A fitted model's guesses for possibly hypothetical materials (not simulated directly).

Calculations on Ba5P8 (C2/m, no. 12) with ML-HSE06 yield a predicted band gap E_g of 1.4 eV.

Calculations on Ba6N3ClF2 (P-3m1, no. 164) with ML-HSE06 yield a predicted band gap E_g of 1.8 eV.

With ML-HSE06, we obtain for FeCu3P9Pd3N8 (Cmmm) a predicted band gap E_g of 0.3 eV.

With ML-HSE06, we obtain for CaGeSi3S9 (R-3, no. 148) a predicted band gap E_g of 2.5 eV.

Calculations on BeTa4Se8 (P6_322, no. 182) with ML-HSE06 yield a predicted band gap E_g of 0.0 eV.

With ML-HSE06, we obtain for PtSi2O6 (C2) a predicted band gap E_g of 3.5 eV.

With ML-HSE06, we obtain for Tl2US4 (Pbam, no. 55) a predicted band gap E_g of 1.4 eV.

Calculations on RaHg2Te3 (P-3m1) with ML-HSE06 yield a predicted band gap E_g of 0.6 eV.

With ML-HSE06, we obtain for KReSiMoO9 (C2/m, no. 12) a predicted band gap E_g of 4.3 eV.

With ML-HSE06, we obtain for NaTlGa2S3 (C2/m, no. 12) a predicted band gap E_g of 2.1 eV.

With ML-HSE06, we obtain for ordered Mg0.5Cd0.5Te (R32, no. 155) a predicted band gap E_g of 2.2 eV.

Calculations on C18H24CdN10O6 (P-1, no. 2) with ML-GW (G0W0@r2SCAN) yield a predicted band gap E_g of 6.2 eV.

With ML-HSE06, we obtain for KTaB2O6 (Pmn2_1, no. 31) a predicted band gap E_g of 5.2 eV.

With ML-GW (G0W0@r2SCAN), we obtain for KSrV2O6F (Cm, no. 8) a predicted band gap E_g of 5.0 eV.

Calculations on La2(C4H4O4)2(C2O4)·2H2O (P-1, no. 2) with ML-HSE06 yield a predicted band gap E_g of 5.3 eV.

Calculations on Na3Ca2PSe6 (C2/m, no. 12) with ML-HSE06 yield a predicted band gap E_g of 1.0 eV.

Calculations on Ba3YF9 (Pnma) with ML-HSE06 yield a predicted band gap E_g of 9.1 eV.

With ML-HSE06, we obtain for Au4CrSe5 (Cm) a predicted band gap E_g of 0.0 eV.

Calculations on Sr12MgO13 (I4/m, no. 87) with ML-HSE06 yield a predicted band gap E_g of 4.7 eV.

With ML-HSE06, we obtain for H2SiCO (I2_12_12_1, no. 24) a predicted band gap E_g of 6.4 eV.

With ML-HSE06, we obtain for Sc4Ti4Fe7Sb8Ru (I-4m2) a predicted band gap E_g of 0.3 eV.

Calculations on Ti2Te3Se (Pm) with ML-HSE06 with spin-orbit coupling yield a predicted band gap E_g of 0.0 eV.

Calculations on Rb4B9Se9 (P-43m, no. 215) with ML-HSE06 yield a predicted band gap E_g of 3.0 eV.

Calculations on SrPb2TeSe2 (P-3m1, no. 164) with ML-DD-r2SCANH with spin-orbit coupling yield a predicted band gap E_g of 1.3 eV.

Calculations on Li3TiV2CrCo2O12 (P-1, no. 2) with ML-HSE06 yield a predicted band gap E_g of 2.4 eV.

With ML-HSE06, we obtain for RbBaCdCl5 (C2/c, no. 15) a predicted band gap E_g of 5.4 eV.

Calculations on Ta2CrSe4 (C2/m, no. 12) with ML-HSE06 yield a predicted band gap E_g of 0.0 eV.

With ML-HSE06, we obtain for NdYGa2O6 (P3m1, no. 156) (remark: 4f levels left out) a predicted band gap E_g of 5.3 eV.

With ML-HSE06, we obtain for CdZnSc4O8 (Cmm2, no. 35) a predicted band gap E_g of 4.5 eV.

With ML-HSE06, we obtain for RbAgPS3 (P21) a predicted band gap E_g of 3.2 eV.

With ML-HSE06, we obtain for Rb4AgAuAs2 (C2/m) a predicted band gap E_g of 1.7 eV.

Calculations on C2H4Li2N2O6S (P2_1/c, no. 14) with ML-HSE06 yield a predicted band gap E_g of 5.4 eV.